Surrogate-model predictions

With estimated HSE06, we obtain for a vacancy of Zn next to interstitial Fe in zinc-blende ZnSe (space group F-43m) (remark: shallow levels aren't counted) a transition level above valence band (+1/0) of 0.14 eV. With surrogate r2SCAN, we obtain for the C interstitial, q = +4 in Al2O3 (space group C2/m) (θ-phase) a diffusion barrier of 1.69 eV. Calculations on a defect pair of vanadium incorporated on the Si sublattice and Zn incorporated on the C sublattice in 4H-SiC with surrogate HSE06 yield a binding energy of the complex (positive = bound) for neutral defects of 1.77 eV. With ML-estimated HSE06, we obtain for C on La's site next to Sr on La's site in A-La2O3 a binding energy associated with C_La(-3) + Sr_La(-1) → C_La–Sr_La(-4) of -0.05 eV. Calculations on the V_O-V_O pair in rock-salt MgO with ML-estimated HSE06 yield a binding energy (positive if they attract) (v_O(+2) + v_O(+2) → v_O–v_O(+4)) of -1.38 eV. With estimated HSE06, we obtain for a complex of an extra, interstitial C atom and a N interstitial in diamond a binding energy associated with C_i(0) + N_i(0) → C_i–N_i(0) of 4.86 eV. With ML-predicted HSE06, we obtain for the Be_Ga-Cr_i pair in β-Ga2O3 a binding energy (positive if they attract) (Be_Ga(-1) + Cr_i(+2) → Be_Ga–Cr_i(+1)) of 1.69 eV. With ML-predicted hybrid DFT (HSE06), we obtain for a pair made of Ca incorporated on the Ga sublattice and vanadium at an interstitial site in GaN a binding energy (> 0 is attractive) for Ca_Ga^- + vanadium_i^2+ → (Ca_Ga-vanadium_i)^+ of 1.4 eV. With surrogate r2SCAN, we obtain for Ga(i)(+3) in garnet Y3Al5O12 a migration barrier of 0.87 eV. With ML-estimated HSE06, we obtain for the nearest-neighbour pair of a vacant O site and interstitial Li in bixbyite Y2O3 a binding energy (positive if they attract) (v_O(+1) + Li_i(+1) → v_O–Li_i(+2)) of -0.24 eV. With ML-predicted HSE06, we obtain for Sr on Zr's site next to interstitial Ni in monoclinic ZrO2 (space group P21/c) (remark: shallow levels aren't counted) a (0/-1) level measured from the valence band maximum of 2.66 eV. With ML-estimated HSE06, we obtain for As occupying one O site paired with one F atom in an interstitial position at nearest-neighbour distance in monoclinic HfO2 (space group P21/c) (remark: shallow levels aren't counted) a E(+1/0) − E_VBM of 2.45 eV. Calculations on Sn substituting for Ga paired with a vacancy on the P sublattice at nearest-neighbour distance in zinc-blende GaP (space group F-43m) with estimated HSE06 yield a binding energy of the neutral pair of 2.38 eV. With estimated HSE06, we obtain for substitutional Zn on the Al site in the first coordination shell of the N_i defect in 2H-AlN a binding energy of the complex formed via Zn_Al(-1) + N_i(0) → Zn_Al–N_i(-1) of 0.32 eV. Calculations on interstitial Na beside an extra, interstitial Ce atom in fluorite CeO2 with ML-HSE06 (remark: shallow levels aren't counted) yield a position of the +3/+2 level above the VBM of 3 eV. With ML-predicted HSE06, we obtain for a Cl_As substitution beside a C atom occupying an As site in zinc-blende BAs a binding energy, neutral complex from neutral partners of 2.06 eV. Calculations on Sr on Si's site next to interstitial Cl in hafnon (HfSiO4) with surrogate HSE06 yield a binding energy (positive if they attract) (Sr_Si(-1) + Cl_i(+1) → Sr_Si–Cl_i(0)) of 1.73 eV. Calculations on P in place of one Si atom paired with a Be atom at an interstitial site in α-quartz SiO2 with ML-HSE06 yield a binding energy for P_Si(+1) + Be_i(+2) → P_Si–Be_i(+3) of -2.08 eV. With estimated HSE06, we obtain for the Zr_Ga-V_In pair in crystalline InGaZnO4, with Ga and Zn ordered in rows a fixed-charge binding energy for Zr_Ga(+1) + v_In(0) → Zr_Ga–v_In(+1) of 0.21 eV. Calculations on Re on interstitial sites carrying total charge +1 in rhombohedral LiTaO3 with estimated r2SCAN yield an activation energy for migration of 1.85 eV. With ML-estimated HSE06, we obtain for Mo substituting for W paired with Re replacing a W atom in bulk 2H-WSe2 (remark: shallow levels aren't counted) a transition level above valence band (+1/0) of 1.06 eV. With estimated HSE06, we obtain for Se on O's site next to interstitial K in HfZrO4 (space group Pc) (an ordered alloy) a binding energy (positive if they attract) (Fermi level at the host's own trapped hole's level) of -1.03 eV. Calculations on Na on the Sc site paired with Nb replacing a Sc atom in C-type Sc2O3 with surrogate HSE06 (remark: shallow levels aren't counted) yield a transition level below conduction band (+2/0) of 5.1 eV. With ML-HSE06, we obtain for an Ag_Si substitution paired with a C_O substitution in orthorhombic Si2N2O (remark: shallow levels aren't counted) a location of ε(0/-1) above the valence band edge of 1.84 eV. Calculations on N on O's site next to S on O's site in wurtzite ZnO with ML-predicted HSE06 (remark: shallow levels aren't counted) yield a (+3/+1) level measured from the valence band maximum of 0.54 eV. With surrogate HSE06, we obtain for a single Nb atom replacing Ga as a nearest neighbour of P on the Ga sublattice in cubic GaAs a pair binding energy (Nb_Ga(+1) + P_Ga(+2) → Nb_Ga–P_Ga(+3)) of -0.43 eV. Calculations on Sc on the Ge sublattice as a nearest neighbour of one C atom in place of a host Si atom in zinc-blende SiGe (an ordered alloy) with ML-HSE06 yield a binding energy when E_F lies at the conduction band's bottom of 0.67 eV. Calculations on silver replacing a silicon atom next to a phosphorus atom occupying a silicon site in diamond cubic Si (space group Fd-3m) with estimated HSE06 (remark: shallow levels aren't counted) yield a transition level above valence band (+1/0) of 0.31 eV.